{"compound": "Pu3Hf3Ta2In6N16", "space_group": "Cmmm", "method": "ML-r2SCAN meta-GGA", "magnetic polarization J [T]": 0.259}
{"compound": "Gd3Nb6C8", "space_group": "R-3c", "method": "ML-r2SCAN meta-GGA", "magnetic polarization J [T]": 0.388}
{"compound": "CoTiTeO6", "space_group": "P42nm", "method": "ML-r2SCAN meta-GGA", "magnetic polarization J [T]": 0.002}
{"compound": "cesium chromium oxide CsCr4O8", "space_group": "I4/m", "method": "ML-r²SCAN+U", "magnetic polarization J [T]": 0.684}
{"compound": "Sr8Ge7MoSe24", "space_group": "P-1", "method": "ML-r²SCAN0", "magnetic polarization J [T]": 0.013}
{"compound": "ScZrZnFe", "space_group": "Pc", "method": "ML-r2SCAN meta-GGA", "magnetic polarization J [T]": 0.027}
{"compound": "HfV6Pt", "space_group": "P4mm", "method": "ML-r2SCAN meta-GGA", "magnetic polarization J [T]": 0.012}
{"compound": "strontium manganese silver oxide Sr2MnAgO6", "space_group": "I4/m", "method": "ML-r2SCAN meta-GGA", "magnetic polarization J [T]": 0.205}